amorphous Ti68Mg32 oxide; ML-r2SCAN+rVV10 (remark: a learned potential made the glass); elastic modulus: 124 GPa
BiTa3(PO4)6 in R3, temperature: 300; ML-r²SCAN; isotopically pure average lattice thermal conductivity at 300 K (r2SCAN, BTE): 0.9 W m-1 K-1
LiIn7Nb8F48 in R-3; ML-HSE; high-frequency dielectric constant: 2.5
amorphous Ta0.8Si0.2O2.4 on GaP; ML-r2SCAN with hybrid band edges (remark: a learned potential made the glass; this method failed a lab check); conduction band offset ΔE_c (positive if lower in the semiconductor): 0.8 eV